Surrogate-model predictions

α-quartz SiO2 in P3221, substitutional Ge on the Si sublattice next to an extra, interstitial Cu atom by ML-estimated HSE06 => pair binding energy for a Fermi level at the valence band's top 0.04 eV
Y3Al5O12 in Ia-3d, mobile interstitial Pd in the +2 charge state, garnet by ML-r2SCAN => migration energy 0.9 eV
zinc-blende GaP, Se-on-P substitution and substitutional Re on the Ga site on neighbouring sites by estimated HSE06 => binding energy (positive if they attract) (Fermi level at the conduction band's bottom) 0.77 eV
Al2O3 in C2/m, interstitial ruthenium diffusion, θ-phase, charge 0 by ML-estimated r2SCAN => long-range migration barrier 0.59 eV
4H-SiC in P63mc, Si replacing a C atom next to a Cu interstitial by ML-estimated HSE06 (remark: shallow levels aren't counted) => +2/+1 charge-state transition energy above the VBM 0.05 eV
diamond cubic Si, complex of P on the Si site and a Mn interstitial by estimated HSE06 => binding energy associated with P_Si(+1) + Mn_i(0) → P_Si–Mn_i(+1) 0.11 eV
β-Ga2O3, Co at an interstitial site next to the Cl-on-O substitution by ML-predicted HSE06 (remark: shallow levels aren't counted) => ε(+3/+2) above the valence band maximum 2.09 eV
zircon (ZrSiO4), single Cu interstitial and a single Cl atom replacing O on neighbouring sites by estimated HSE06 => binding energy of the 0 complex 1.19 eV
monoclinic HfO2, N substituting for O with one Ag atom in place of a host Hf atom as its nearest neighbour by ML-HSE06 (remark: shallow levels aren't counted) => +4/+3 charge-state transition energy above the VBM 0.65 eV
SnO in P4/nmm, Ta migration by the interstitial mechanism, tetragonal, charge +3 by ML-r2SCAN => migration barrier 1.21 eV
wurtzite GaN, complex of calcium in place of one gallium atom and iodine in place of one nitrogen atom by estimated HSE06 => fixed-charge binding energy (q = +2) 0.89 eV
baddeleyite (ZrO2), Ta-on-Zr substitution in the first coordination shell of a single Sr atom replacing Zr by estimated HSE06 => defect-pair binding energy for Sr_Zr(-2) + Ta_Zr(0) → Sr_Zr–Ta_Zr(-2) 0.13 eV
orthorhombic Si2N2O, first-neighbour pair formed by Ge substituting for Si and one Zr atom in place of a host Si atom by surrogate HSE06 => binding energy for all-neutral constituents 0.06 eV
zinc-blende CdTe in F-43m, 1NN complex of the Mo_Cd substitutional defect with a single As atom replacing Te by ML-estimated HSE06 => binding energy (positive if they attract) (As_Te(-1) + Mo_Cd(+1) → As_Te–Mo_Cd(0)) 0.56 eV
rutile SnO2, P_O-H_i pair by ML-HSE06 => binding energy for all-neutral constituents 1.65 eV
bixbyite In2O3, nearest-neighbor pair of a sodium atom at an interstitial site and nitrogen on the oxygen site by ML-HSE06 => binding energy of the pair in charge state +2 -0.15 eV
CuAu-type InGaAs2, V_As-Fe_i pair, an ordered alloy by surrogate HSE06 (remark: shallow levels aren't counted) => energy of the +2/+1 transition above the valence band top 0.2 eV
wurtzite AlN, Mn atom occupying an Al site next to a N atom at an interstitial site by ML-HSE06 => fixed-charge binding energy (q = -2) 0.09 eV
2H-WS2 in P63/mmc, nearest-neighbor pair of Mg substituting for W and an Al_W substitution by estimated HSE06 => binding energy (positive if they attract) (Al_W(-1) + Mg_W(-1) → Al_W–Mg_W(-2)) 0.44 eV
InGaZnO4 in P2/m, strontium replacing a gallium atom paired with a V_In vacancy, an ordered alloy by ML-predicted HSE06 (remark: shallow levels aren't counted) => position of the -1/-3 level above the VBM 1.83 eV
SiGe, ordered as zinc blende (the real alloy is random), P substituting for Ge beside Ga substituting for Ge by ML-estimated HSE06 => complex binding energy for total charge 0 0.35 eV
ZnO in P63mc, Re hopping via vacancies, wurtzite, on Zn's site, paired with a vacancy of Zn, charge -1 by ML-predicted r2SCAN => migration barrier 1.74 eV
hexagonal La2O3, 1NN complex of Ga occupying one La site with Ag on the La sublattice by ML-estimated HSE06 => energy gain upon Ag_La(0) + Ga_La(0) → Ag_La–Ga_La(0) 0.49 eV
GaSb-I, Cl_Sb substitutional defect and substitutional Cl on the Sb site side by side by estimated HSE06 => energy gain upon Cl_Sb(+1) + Cl_Sb(+1) → Cl_Sb–Cl_Sb(+2) 0.75 eV
MgO in Fm-3m, nearest-neighbor pair of a C atom at an interstitial site and Ni on the Mg site by surrogate HSE06 => binding energy of the +4 complex 0.64 eV
bromellite (BeO), nearest-neighbor pair of a H_i interstitial and a Mg atom occupying a Be site by surrogate HSE06 => binding energy for E_F pinned at the valence band's top -0.15 eV
HfZrO4 in Pc, Ga occupying one Zr site next to a single O atom replacing Hf, an ordered alloy by estimated HSE06 => defect-pair binding energy for Ga_Zr(-1) + O_Hf(+2) → Ga_Zr–O_Hf(+1) 0.92 eV
HfSiO4 in I41/amd, interstitial Mn atom in the 0 charge state, zircon-type by estimated r2SCAN => migration barrier 0.63 eV
rutile GeO2, nearest-neighbor pair of a vacant germanium site and titanium substituting for germanium by surrogate HSE06 => energy lowering upon pairing, Ti_Ge(0) + v_Ge(0) + h⁺ → Ti_Ge–v_Ge(+1) 0.38 eV
rhombohedral perovskite LaAlO3, La vacancy beside C in place of one O atom by ML-predicted HSE06 => binding energy for C_O(+4) + v_La(-3) → C_O–v_La(+1) 3.69 eV
bixbyite Sc2O3, F interstitial and the Br-on-O substitution on neighbouring sites by ML-HSE06 => reaction energy gain for Br_O(+2) + F_i(+1) → Br_O–F_i(+3) 1.15 eV
fluorite CaF2, nearest-neighbor pair of Zn replacing a Ca atom and Mg on the Ca site by ML-predicted HSE06 => binding energy at E_F = mid-gap 0.23 eV